Machine-learning estimates, not calculations

Compound; Theory; Remark; Result
I4/mmm ZrH2(101) on Fm-3m Na2Te(110); surrogate r2SCAN+rVV10; this method failed a lab check: work of separation; separation work 0.59 J/m2
hexagonal NdGa2 (10-12) on hexagonal C (0001); surrogate r2SCAN+rVV10; -; separation work 0.62 J/m2
tetragonal Co2B (110) on hexagonal Zn (0001); surrogate r2SCAN+rVV10; -; separation work 3.54 J/m2
trigonal MgBr2 (0001) on rhombohedral Ca2AsI (0001); surrogate r2SCAN+rVV10; -; separation work 0.12 J/m2
B2 TiRe (100) on cubic BaF2 (110); surrogate r2SCAN+rVV10; this method failed a lab check: work of separation; separation work 0.92 J/m2
orthorhombic Co2Si (101) on cubic SrMg (110); surrogate r2SCAN+rVV10; -; separation work 2.58 J/m2
ReB2 (10−10)–Na (110) interface; surrogate r2SCAN+rVV10; this method has passed no lab check, and failed one on pairs that react; ideal work of separation (W_sep) 1.99 J/m2
P6/mmm YGa2(10-11) on Cmcm VB(010); surrogate r2SCAN+rVV10; -; separation work 3.2 J/m2
monoclinic Co2Al9 (011) on hexagonal Mg (10-11); surrogate r2SCAN+rVV10; -; separation work 1.88 J/m2
Cmcm NiB(010) on Fd-3m ZrMo2(100); surrogate r2SCAN+rVV10; -; separation work 4.04 J/m2
α-W (110) on tetragonal Hf3Ge (110); surrogate r2SCAN+rVV10; -; separation work 5.04 J/m2
cubic SrSe (100) on tetragonal K2PtCl4 (001); surrogate r2SCAN+rVV10; -; separation work 0.18 J/m2
cubic CoSi (100) on kesterite Cu2ZnGeTe4 (001); surrogate r2SCAN+rVV10; this method failed a lab check: work of separation; separation work 1.8 J/m2
I41md NbP(001) on I4/mmm NbGa3(001); surrogate r2SCAN+rVV10; -; separation work 3.84 J/m2
Sr(001) on YOF(0001) (rhombohedral oxyfluoride structure); surrogate r2SCAN+rVV10; this method failed a lab check: a work of adhesion's change between two substrates; ideal work of separation (W_sep) 0.51 J/m2
trigonal Sm2O2S (0001) on orthorhombic P (010); surrogate r2SCAN+rVV10; -; separation work 0.37 J/m2